Surrogate-model predictions

compound; method; remark; work of separation [J/m²]
Fm-3m YSb(100) on Fm-3m Ag(110); ML-predicted r2SCAN+rVV10; -; 1.29
Fm-3m PtSn2(111) on Pnma HfSi(001); ML-predicted r2SCAN+rVV10; -; 1.74
antifluorite Rh₂P(110)/antifluorite Ir₂P(110) interface; ML-predicted r2SCAN+rVV10; -; 4.69
oP₁₀-CrB₄(100)/trigonal MgBr₂(0001) interface; ML-predicted r2SCAN+rVV10; this method failed a lab check: work of separation; 0.67
orthorhombic PtGe₂(101)/orthorhombic Cr₃C₂(001) interface; ML-predicted r2SCAN+rVV10; -; 3.38
Fm-3m NiSi2(111) on P3121 GaAsO4(0001); ML-predicted r2SCAN+rVV10; this method failed a lab check: work of separation; 1.53
orthorhombic BaZnOS(010)/rhombohedral RbLaS₂(10-14) interface; ML-predicted r2SCAN+rVV10; -; 0.42
hexagonal Mg(0001)/monoclinic Pd₅B₂(100) interface; ML-predicted r2SCAN+rVV10; -; 2.9
A-Nd₂O₃(0001)/hexagonal ZnS(0001)A interface; ML-predicted r2SCAN+rVV10; -; 0.96
cubic LaB₆(111)/orthorhombic LaYO₃(110) interface; ML-predicted r2SCAN+rVV10; this method failed a lab check: work of separation; 1.53
K(110)/SiC(110) (zinc blende type); ML-predicted r2SCAN+rVV10; this method failed its lab check; 1.03
Chevrel-phase Mo₃Te₄(10-11)/orthorhombic AlTaO₄(010) interface; ML-predicted r2SCAN+rVV10; this method failed a lab check: work of separation; 0.49
orthorhombic P₂O₅(100)/NaCl-type KI(100) interface; ML-predicted r2SCAN+rVV10; -; 0.19
tetragonal BaTe₃(001)/cubic RbF(100) interface; ML-predicted r2SCAN+rVV10; -; 0.16
Ca(001) on ZrO2(001) (tetragonal zirconia structure); ML-predicted r2SCAN+rVV10; this method failed a lab check: a work of adhesion's change between two substrates; 1.53
NiAl(110)/rutile-type OsO₂(101); ML-predicted r2SCAN+rVV10; this method has passed no lab check, and failed one on pairs that react; 2.79
hexagonal CrSb(10-10)/cubic LaS(100) interface; ML-predicted r2SCAN+rVV10; -; 1
cubic BaMoO₃(111)/cubic C(111) interface; ML-predicted r2SCAN+rVV10; this method failed a lab check: work of separation; 3.72
Pnnm NiSb2(110) on R-3c Ni3C(01-12); ML-predicted r2SCAN+rVV10; -; 3.11
I4/m Nb5Se4(110) on Pnma Ni2Si(101); ML-predicted r2SCAN+rVV10; -; 1.93
cubic PtAl(110)/tetragonal TiAl(110) interface; ML-predicted r2SCAN+rVV10; -; 3.36
pyrochlore Bi₂Ir₂O₇(111)/body-centered cubic Ta(111) interface; ML-predicted r2SCAN+rVV10; -; 4.34
Pm-3m ScPt3(111) on Pm-3m FeNi3(111); ML-predicted r2SCAN+rVV10; -; 3.88
P4/mmm CuAu(001) on Cmc21 BaZnF4(010); ML-predicted r2SCAN+rVV10; this method failed a lab check: work of separation; 0.63